Surrogate-model predictions

Calculations on the PtSn(10$\bar{1}$0) [P6$_3$/mmc]/Li$_2$Te(111) [Fm$\bar{3}$m] interface with estimated r²SCAN+rVV10 (remark: this method failed a lab check: work of separation) yield a work of separation W$_{sep}$ of 0.78 J m-2.
With estimated r²SCAN+rVV10, we obtain for the Pa(110) [I4/mmm]/SrSnO$_3$(001) [Pnma] interface (remark: this method failed a lab check: work of separation) a work of separation W$_{sep}$ of 5.03 J m-2.
With estimated r²SCAN+rVV10, we obtain for the Ru(10$\bar{1}$1) [P6$_3$/mmc]/TaC(100) [Fm$\bar{3}$m] interface a work of separation W$_{sep}$ of 3.67 J m-2.
With estimated r²SCAN+rVV10, we obtain for the ZrGe$_2$(010) [Cmcm]/InGaP$_2$(100) [P$\bar{4}$m2] [zincblende (110)] interface (remark: this method failed a lab check: work of separation) a work of separation W$_{sep}$ of 1.76 J m-2.
With estimated r²SCAN+rVV10, we obtain for the TiAl(001) [P4/mmm]/TmAu(100) [Pm$\bar{3}$m] interface a work of separation W$_{sep}$ of 3.49 J m-2.
Calculations on the TiTe$_2$(0001) [P$\bar{3}$m1]/KrF$_2$(101) [I4/mmm] interface with estimated r²SCAN+rVV10 (remark: this method failed a lab check: work of separation) yield a work of separation W$_{sep}$ of 0.42 J m-2.
Calculations on the In(101) [I4/mmm]/LuPO$_4$(100) [I4$_1$/amd] interface with estimated r²SCAN+rVV10 (remark: this method failed a lab check: work of separation) yield a work of separation W$_{sep}$ of 0.47 J m-2.
With estimated r²SCAN+rVV10, we obtain for the CaF$_2$(111) [Fm$\bar{3}$m]/MgAl$_2$C$_2$(0001) [P$\bar{3}$m1] interface a work of separation W$_{sep}$ of 0.6 J m-2.
With estimated r²SCAN+rVV10, we obtain for Pt(001) on Ti2N(101) (anti-rutile structure) (remark: this method has passed no lab check, and failed one on pairs that react) a work of separation W$_{sep}$ of 4.68 J m-2.
With estimated r²SCAN+rVV10, we obtain for the Cr$_5$B$_3$(101) [I4/mcm]/LuPd(111) [Pm$\bar{3}$m] interface a work of separation W$_{sep}$ of 3.59 J m-2.
Calculations on R-3m Bi4Se3(0001) on F-43m GaSb(111)A with estimated r²SCAN+rVV10 (remark: this method failed a lab check: work of separation) yield a work of separation W$_{sep}$ of 0.58 J m-2.
With estimated r²SCAN+rVV10, we obtain for the Cu$_6$Sn$_5$(100) [C2/c]/CoGe(100) [C2/m] interface a work of separation W$_{sep}$ of 2.22 J m-2.